Estimates for ideal, clean interfaces

Pbam Y4C5(100) on R-3m LaCuO2(01-12) by ML-predicted r2SCAN+rVV10 (remark: this method failed a lab check: work of separation) → work of separation 1.32 J/m²
tetragonal Ti$_{5}$Si$_{4}$(001)/cubic LaMg(110) interface by ML-predicted r2SCAN+rVV10 → work of separation 2.53 J/m²
rutile ruthenium dioxide (110)/monoclinic Ba$_{2}$Bi$_{2}$O$_{5}$(100) interface by ML-predicted r2SCAN+rVV10 (remark: this method failed a lab check: work of separation) → work of separation 1.26 J/m²
P21/m Pt6Si5(001) on Fm-3m Ag(110) by ML-predicted r2SCAN+rVV10 → work of separation 2.26 J/m²
hexagonal rhenium(0001)/cubic SrTl(100) interface by ML-predicted r2SCAN+rVV10 → work of separation 2.32 J/m²
Fd-3m Ti2C(111) on I4/mmm TiH2(101) by ML-predicted r2SCAN+rVV10 → work of separation 3.93 J/m²
hexagonal cadmium(10-10)/hexagonal lithium peroxide (0001) interface by ML-predicted r2SCAN+rVV10 (remark: this method failed a lab check: work of separation) → work of separation 0.84 J/m²
fcc platinum(110)/wurtz-stannite copper zinc silicon sulfide (010) interface by ML-predicted r2SCAN+rVV10 (remark: this method failed a lab check: work of separation) → work of separation 1.72 J/m²